| Crystal | Symmetry | System | Functional | Remark | Result |
|---|---|---|---|---|---|
| Fe2H3W2F3 | #1 | - | ML-r2SCAN and HSE06 | - | static dielectric constant 12 |
| Te2Ru6PtW2(201) surface | #65 | - | ML-r2SCAN+rVV10 | - | work function 4.6 eV |
| H2SeO4 | #19 | Br_{Se} | ML-DD-RSH-CAM | further charges may be stable | transition level above valence band (+1/0) 4.8 eV |
| yttrium gold boride (YAuB2) | #5 | - | ML-DFT-r2SCAN | - | predicted band gap 0.0 eV |
| Sr5Al3B9O23 | Cmme | - | ML-DFT-r2SCAN | - | static dielectric constant 9 |
| monoclinic Nb2O5(100) deposited on tetragonal CoGa3(100) | - | - | ML-r2SCAN+rVV10 | this method failed a lab check | work of separation 1.1 J/m² |
| tetragonal BaCu2O2(001) on orthorhombic BaZnF4(010), lattice match 2 | - | - | ML-r2SCAN+rVV10 with HSE06 band edges | - | valence offset (film less substrate) 4.7 eV |
| Ba4Sr8Li4Cu2O21 | #15 | - | ML-r2SCAN+U and HSE06 | - | electronic permittivity 3.9 |
| intermetallic Hf6CuSn2 | #189 | - | ML-DFT-r2SCAN | - | bulk modulus 125 GPa |
| cubic LuNiSb(110) deposited on orthorhombic MgTi2O5(001) | - | - | ML-r2SCAN+rVV10 | this method failed a lab check | work of separation 1.5 J/m² |
| strontium yttrium aluminum oxide (Sr7YAlO10) | #47 | - | ML-DFT-r2SCAN | - | bulk modulus 99 GPa |
| largely disordered PtTa/a-HfSiO4 stack | - | - | ML-DFT-r2SCAN | a learned potential made the glass | unrelaxed work of separation 2.4 J/m² |
| NbSn/a-HfO2 stack | - | - | ML-DFT-r2SCAN | a learned potential made the glass | unrelaxed work of separation 0.6 J/m² |
| Mg2InSe2(PSe4) | #139 | - | ML-DFT-r2SCAN | - | formation energy -0.7 eV/atom |
| Si0.77Hf0.23O0.8N0.8 glass | - | - | ML-DFT-r2SCAN | a learned potential made the glass | static dielectric constant 9 |
| NiSb/O-terminated diamond(001) | - | - | ML-DFT-r2SCAN | - | interface energy -1.0 J/m² |